Surrogate-model predictions

1. P4_2/mmc platinum(II) sulfide (001) covered by I4/mcm pentaniobium trisilicide (100): estimated r2SCAN+rVV10 (remark: this method failed a lab check: work of separation) work of separation 3.62 J/m²
2. Pm-3m potassium tantalate (100) covered by Pm-3m HfIr3(100): estimated r2SCAN+rVV10 (remark: this method failed a lab check: work of separation) work of separation 1.13 J/m²
3. Fm-3m Pt(110) on F-43m CdTe(100): estimated r2SCAN+rVV10 (remark: this method failed a lab check: work of separation) work of separation 2.41 J/m²
4. P6_3/mmc palladium monotelluride (10-10) covered by P6/mmm SrPd5(10-10): estimated r2SCAN+rVV10 work of separation 2.22 J/m²
5. R-3m strontium nitride iodide (0001) covered by P6_3/mmc PtSn(10-11): estimated r2SCAN+rVV10 (remark: this method failed a lab check: work of separation) work of separation 0.43 J/m²
6. Fm-3m CaS(100) on Fm-3m Li2Se(110): estimated r2SCAN+rVV10 work of separation 0.8 J/m²
7. Fm-3m potassium fluoride (100) covered by P6/mmm YCo5(10-10): estimated r2SCAN+rVV10 (remark: this method failed a lab check: work of separation) work of separation 0.55 J/m²
8. I-42d silver indium sulfide (110) covered by Fm-3m iridium(100): estimated r2SCAN+rVV10 (remark: this method failed a lab check: work of separation) work of separation 2.76 J/m²